Fd-3m C(110) on Fm-3m TbN(100) was studied in ML-r2SCAN+rVV10, where its interface dipole equals 1.64 eV.

F-43m YNiBi(100) with a R-3m Ti8C5(01-12) overlayer was studied in ML-r2SCAN+rVV10, where its interface dipole equals 0.32 eV.

Pm-3m NiAl(110) on P63mc ZnO(0001)A was studied in ML-r2SCAN+rVV10, where its interface dipole equals 0.23 eV.

Within ML-r2SCAN+rVV10, Pn-3m SiC2N4(111) with a P4/nmm LaOF(101) overlayer is found to have an interface dipole of -0.57 eV.

Ama2 Sr2SnS4(010) on I-42d CuInS2(103) was studied in ML-r2SCAN+rVV10, where its interface dipole equals -1.83 eV.

Within ML-r2SCAN+rVV10, P-3m1 Hf2N2S(01-11) with a Fm-3m YH2(111) overlayer, lattice match 2 is found to have an interface dipole of -0.92 eV.

Within ML-r2SCAN+rVV10, Pmc21 AlGaN2(010) [wurtzite (10-10)] with a P63/mmc BaAgSb(0001) overlayer is found to have an interface dipole of -2.01 eV.

Within ML-r2SCAN+rVV10, Fm-3m CaSe(100) on R-3 CaSnO3(10-14), fit 3 is found to have an interface dipole of -0.48 eV.

F-43m GaP(100) with an I-4 ZnAl2Se4(100) overlayer was studied in ML-r2SCAN+rVV10, where its interface dipole equals 0.13 eV.

Fd-3m Ge(100) with an I41/amd HfSiO4(101) overlayer, lattice match 4 was studied in ML-r2SCAN+rVV10, where its interface dipole equals -0.90 eV.

Within ML-r2SCAN+rVV10, P63mc BeO(10-10) on P21/m In6S7(001) is found to have an interface dipole of -0.16 eV.

Within ML-r2SCAN+rVV10, I4/mmm Li2CN2(101) with an Ia-3 Sc2O3(100) overlayer is found to have an interface dipole of 0.10 eV.

P4/nmm LaSF(101) with a Pnma YCuS2(001) overlayer, lattice match 3 was studied in ML-r2SCAN+rVV10, where its interface dipole equals 0.31 eV.

I4/mcm CuAl2(211) on Fd-3m Ge(111) was studied in ML-r2SCAN+rVV10, where its interface dipole equals -0.37 eV.

Within ML-r2SCAN+rVV10, Fddd RuAl2(001) with a Fm-3m BaF2(111) overlayer is found to have an interface dipole of -1.79 eV.

Cmcm DyCl3(001) with a Fm-3m Fe3Al(110) overlayer was studied in ML-r2SCAN+rVV10, where its interface dipole equals 0.31 eV.

Within ML-r2SCAN+rVV10, Fddd RuGa2(001) with a Pm-3m HfIr3(111) overlayer is found to have an interface dipole of 0.43 eV.

F-43m BP(100) with a Cm B4C(010) overlayer was studied in ML-r2SCAN+rVV10, where its interface dipole equals -0.68 eV.

Within ML-r2SCAN+rVV10, Im-3m Ta(100) on P63/mmc MoTe2(0001) is found to have an interface dipole of -0.34 eV.

Fm-3m SnTe(110) with a Cmcm TiSi2(021) overlayer was studied in ML-r2SCAN+rVV10, where its interface dipole equals 0.53 eV.

F-43m InAs(110) with a P-43m Cu3TaSe4(100) overlayer was studied in ML-r2SCAN+rVV10, where its interface dipole equals -0.29 eV.

Within ML-r2SCAN+rVV10, P63/mmc Tm(0001) on F-43m InSb(110) is found to have an interface dipole of -0.81 eV.

Within ML-r2SCAN+rVV10, Pm-3m BaSnO3(100) with a R-3m KLaO2(10-14) overlayer is found to have an interface dipole of -1.78 eV.

Within ML-r2SCAN+rVV10, R-3m KErS2(0001) with a F-43m BN(100) overlayer, lattice match 4 is found to have an interface dipole of 1.83 eV.

Within ML-r2SCAN+rVV10, P-4m2 AlGaAs2(112) [zincblende (110)] with a Fd-3m La2Hf2O7(110) overlayer is found to have an interface dipole of -1.67 eV.

Within ML-r2SCAN+rVV10, I-42d MgGeP2(110) with a R-3m RbLaO2(0001) overlayer is found to have an interface dipole of -2.72 eV.

Within ML-r2SCAN+rVV10, P63mc CdS(0001)A with a P-4m2 AlInP2(100) [zincblende (110)] overlayer is found to have an interface dipole of 0.33 eV.

R-3 ZnGeO3(0001) with a R-3m CdCl2(0001) overlayer was studied in ML-r2SCAN+rVV10, where its interface dipole equals -0.62 eV.

Fm-3m RbCl(100) with a P-62m TaN(10-10) overlayer was studied in ML-r2SCAN+rVV10, where its interface dipole equals 2.30 eV.

Within ML-r2SCAN+rVV10, P-3m1 Ge2Sb2Te5(0001) with an Imm2 Cu2SnTe3(010) overlayer is found to have an interface dipole of 0.11 eV.

Within ML-r2SCAN+rVV10, Pnnm OsAs2(010) with a Fm-3m Cu(110) overlayer is found to have an interface dipole of -0.40 eV.

Fm-3m CaTe(100) with a F-43m BeTe(110) overlayer was studied in ML-r2SCAN+rVV10, where its interface dipole equals 0.66 eV.